Predictions of a model fitted to DFT for real and hypothetical materials (not calculations)

crystal, space group, case, theory, energy of formation [eV]
Ag2CaSiO4, Pc, "neutral O vacancy, O-rich", ML-r²SCAN+rVV10, 3.93
W2Ag3NbBa6O16, No. 7, "neutral Vac_Ag, Ag-rich limit", ML-r²SCAN, 0.51
CrCaO3, No. 63, "neutral Vac_O, O-rich limit", ML-r²SCAN, 3.16
RuRh2O6, No. 136, "neutral Vac_O, O-rich limit", ML-r²SCAN, 3.15